# Surrogate-model predictions for real and hypothetical materials (not calculations)

ML-r²SCAN+rVV10 gives the (211) surface of KPtVO4 (P42/mnm) a specific surface energy of 0.75 J/m2.
ML-r2SCAN meta-GGA gives the (021) surface of NNbSe (Pmmn, orthorhombic) a specific surface energy of 0.33 J/m2.
ML-r2SCAN meta-GGA predicts that the (011) surface of NbV₂W₃ (Imma, orthorhombic) has a specific surface energy of 3.39 J/m2.
ML-r²SCAN+rVV10 gives the (10-11) surface of V2AlN (P63/mmc) a specific surface energy of 2.35 J/m2.
ML-r2SCAN meta-GGA predicts that the (211̄) surface of AlFe₂Ge₃V₁₈ (Cc, monoclinic) has a specific surface energy of 2.53 J/m2.
ML-r²SCAN+rVV10 gives the (001) surface of HfInS₅Sb (Pnma, orthorhombic) a specific surface energy of 0.23 J/m2.
ML-r²SCAN+rVV10 predicts that the (010) surface of Cd₄Cl₂S₃ (Cmc2₁, orthorhombic) has a specific surface energy of 0.33 J/m2.
ML-r2SCAN meta-GGA predicts that the (110) surface of BiO₄PbZn (Imma, orthorhombic) has a specific surface energy of 0.31 J/m2.